# Output of a DFT surrogate for materials that may not exist

Ce6NpTl2H2O16 (R3, rhombohedral) by ML-r²SCANh -> static εr 27
Ac3CuGePo7 (P63, hexagonal) by ML-r²SCAN and r²SCAN+rVV10 -> static εr 19
RaMo2O7 (radium molybdenum oxide) (P21/c, monoclinic) by ML-HSE06 -> static εr 13
KSe4S5 (P-1) by ML-r²SCAN -> static εr 8